C<sub>12</sub>H<sub>18</sub>O<sub>7</sub> (P-1, no. 2), H vacancy by ML-DD-RSH-CAM (remark: further charges may be stable) => transition level above valence band (0/-1) 4.8 eV
K<sub>3</sub>Li<sub>2</sub>Ga<sub>3</sub>Ti<sub>4</sub>O<sub>12</sub> (C2/m, no. 12) by ML-r²SCAN+U (remark: without LO-TO splitting) => highest zone-center phonon frequency 754 cm-1
ML arsenene in contact with Au(100) by ML-r²SCAN+rVV10 with HSE06 band edges (remark: this method failed a lab check) => electron barrier 0.7 eV
Y<sub>6</sub>Al<sub>2</sub>Zn<sub>4</sub>Pd<sub>5</sub> (C2/m, no. 12) by ML-PBEsol => formation energy -0.7 eV/atom
BeGaBO4 (I-4) by ML-r²SCAN, quasi-harmonic to first order => mean linear thermal expansion at 300 K by r2SCAN 3 10⁻⁶/K
Nb<sub>4</sub>Co<sub>4</sub>Ni<sub>9</sub>Ge<sub>7</sub> (I422, no. 97) by ML-r2SCAN => bulk modulus 197 GPa
Sc<sub>5</sub>Ir<sub>4</sub>Zn (P4/mmm, no. 123) by ML-r2SCAN => plasma frequency 3.7 eV
hexagonal Ho(0001) on a half-Heusler ZrNiBi(110) substrate by ML-r²SCAN+rVV10 with HSE06 band edges (remark: this method failed a lab check; 4f levels left out) => electron barrier 0.3 eV
crystalline NbVC<sub>2</sub> electrode on ZrO<sub>2</sub>, with 2 interfacial O atoms per nm² by ML-r2SCAN (remark: a learned potential made the glass; this method failed a lab check) => effective work function 4.4 eV
RbK2YbV2O8 (P-3m1), at T = 300 K by ML-r2SCAN => isotopically pure lattice thermal conductivity 1.5 W/(m K)
HfNbAl6Zn3Cu9Ni2 (R3m) by ML-r2SCAN => shear modulus 68 GPa
BaTi2Fe3MoO11 (P1) by ML-r²SCAN+U => shear modulus 55 GPa
InSmO3 (P21/c), (100) surface by ML-r²SCAN+U+rVV10 => surface energy 1.4 J/m2
Mn4Ni15Sb (P4/mmm) by ML-r2SCAN => shear modulus 95 GPa
Y<sub>8</sub>GeTe<sub>3</sub>O<sub>3</sub> (R-3m, no. 166) by ML-r2SCAN => bulk modulus 79 GPa
Na<sub>8</sub>Cu<sub>2</sub>BiAsF<sub>12</sub> (C2, no. 5) by ML-r2SCAN => mean electron effective mass 7 m_e